| crystal | space group | case | method | remark | result |
|---|---|---|---|---|---|
| S5 Sc4 Se1 | C2/m, no. 12 | (11-1) surface plane | ML-r2SCAN | - | ionisation energy 6.24 eV |
| NbS2Br2 bilayer (space group No. 12) | - | - | ML-r2SCAN+rVV10 | this method failed a lab check | work of adhesion (W_ad) 0.224 J/m2 |
| Ag1 Cu2 Nb1 Te4 | P-42m, no. 111 | interstitial Nb diffusion, ion charge: 2, path: the easiest | ML-r2SCAN on a learned potential's paths | - | migration energy ΔE_m 1.14 eV |
| Bi15 Mg32 O72 Sb1 | P3, no. 143 | - | ML-r2SCAN | - | average electron effective mass 0.48 m₀ |
| Ag1 Se4 Ta2 | P-3m1, no. 164 | - | ML-r2SCAN+rVV10 | - | B_0 63 GPa |
| amorphous Si29Ga37Te34 | - | - | ML-r2SCAN | a learned potential made the glass | static relative permittivity 16.9 |
| Mg2 Pd4 S11 Sn2 Sr1 | P21/m, no. 11 | Pd-site vacancy | ML-r2SCAN with HSE06 band edges | further charges may be stable | (-/0) CTL above the VBM 0.66 eV |
| amorphous Si0.89Ca0.11O1.89 | - | - | ML-r2SCAN+rVV10 | a learned potential made the glass | Young's modulus 66 GPa |
| indium phosphide/Ga0.9375In0.0625As, strained to GaAs (110) | - | - | ML-HSE06 + spin-orbit coupling | this method failed a lab check | conduction band offset of the second layer with respect to the first layer 0.06 eV |
| Co2 Hf1 Ta1 | Fm-3m, no. 225 | - | ML-r2SCAN | - | shear elastic modulus 85 GPa |
| Hg13 La3 | Fm-3m, no. 225 | (110) surface plane | ML-RPBE | - | H adsorption energy (RPBE) 0.08 eV |
| strontium orthogermanate | Pnma, no. 62 | interstitial Sr diffusion, ion charge: 2, path: the easiest | ML-HSE06 on a learned potential's paths | - | migration energy ΔE_m 0.47 eV |
| amorphous As0.41Sb0.59 | - | - | ML-r2SCAN+rVV10 | a learned potential made the glass | Young's modulus 31.4 GPa |
| Hf2ZrIrF2Ga3 | Amm2 | - | ML-r2SCAN | - | predicted energy band gap 0.00 eV |
| Mn2TeS | P3 | - | ML-r2SCAN+rVV10 | - | heat of formation -0.73 eV/atom |
| Al1 Ba2 Bi2 | Ibam, no. 72 | (010) surface plane | ML-r2SCAN+rVV10 | - | WF 2.40 eV |